Surrogate-model predictions

| Crystal | Symmetry | Case | Method | Remark | Result |
|---|---|---|---|---|---|
| monoclinic HfO2 | P21/c | Al on Hf's site next to interstitial K | surrogate HSE06 | shallow levels aren't counted | (0/+) donor level above the valence band 0.62 eV |
| wurtzite GaN | - | complex formed by lithium at an interstitial site and a tantalum substitutional on gallium | ML-HSE06 | shallow levels aren't counted | (2+/3+) triple donor level above the valence band 2.01 eV |